Note: every value here is a machine-learned estimate of the named method's result; none was calculated or measured. Some random noise has been added.

The pair binding energy (neutral charge states, negative if unbound) obtained with ML-HSE06 for SiGe, ordered as zinc blende (the real alloy is random) with one Cu atom in place of a host Si atom sitting right next to the Na_Ge substitutional defect is 2.1 eV.
Using ML-r2SCAN+rVV10, we find that the interfacial work of separation for Ta(110) on HfC(001) (rock salt structure) with 7.5e14 atoms/cm² of N trapped beneath the film (remark: this method has passed no lab check, and failed one on pairs that react) is about 2.3 J/m2.
ML-r2SCAN | the Ni(001)/β-gallia-type Ga2O3(010) interface after the addition of 1.4e15 F atoms per square centimetre (remark: not checked against measurements) | relaxed work of separation (impurity left on the energetically preferred surface) | 0.33 J/m2
ML-HSE06 | an extra W atom between lattice sites with the Mo_i defect as its nearest neighbour in AlN (P63mc) | binding energy (separated minus paired, all defects neutral) | about 2.15 eV
For Cu on the Ge sublattice and substitutional S on the O site on neighbouring sites in rutile GeO2, the ML-HSE06 neutral complex binding energy is 1.3 eV.
Based on ML-HSE06, the pair binding strength (energy by which the neutral pair lies below its separate neutral constituents) for a substitutional Cr atom as a nearest neighbour of Cd on the Ge sublattice in Ge (Fd-3m) is estimated at 0.20 eV.
Here the binding energy (separated minus paired, all defects neutral) for a complex of the Mn-on-Si substitution and one Ca atom in place of a host Si atom at nearest-neighbour separation in Si is given by ML-HSE06 as 2.1 eV.
For the dopant segregation energy of the W_i defect at the boundary between Si(111) and a film of WP2 (remark: an idealized interface), ML-r2SCAN yields -3.5 eV.
As for the Mo(110)/Hf-ended SrHfO3(101) (orthorhombic perovskite structure) boundary decorated with C impurities at 1.2e15 cm⁻² (remark: not checked against measurements), the relaxed work of separation (impurity left on the energetically preferred surface) with ML-r2SCAN comes out at 0.4 J/m2.
We report the ML-r2SCAN segregation energy (best interface site versus semiconductor bulk, negative values favour pile-up) for a substitutional Sb atom at the boundary between Si(001) and a film of YPt2 (remark: an idealized interface) as about -0.97 eV.
According to ML-HSE06, the pair binding strength (energy by which the neutral pair lies below its separate neutral constituents) for the nearest-neighbour configuration of an extra Fe atom between lattice sites and interstitial Nb in α-quartz SiO2 equals about 2.8 eV.
Within ML-r2SCAN, the relaxed work of adhesion for CuAu(101) deposited over C at a dose of 5.2e14 cm^-2 on calcium hexaboride-type YB6(111) (remark: not checked against measurements) comes to about 1.3 J/m2.
For substitutional Sn where Y3Si5 meets Ge(001) (remark: an idealized interface), we find the ML-r2SCAN segregation energy per dopant atom to be 0.0 eV.
The ML-r2SCAN data give the separation energy per unit area (after relaxation, impurity kept on the side that minimizes the energy) for an interface holding an amount of Ti equivalent to 1.71 ML between La(111) and HfC(001) (rock salt structure) (remark: not checked against measurements) as 2.3 J/m2.
Q: What is the ML-HSE06 pair binding energy (neutral charge states, negative if unbound) for Ga at a site normally held by Ge as a nearest neighbour of substitutional Pt on the Ge site in germanium? A: 0.20 eV.
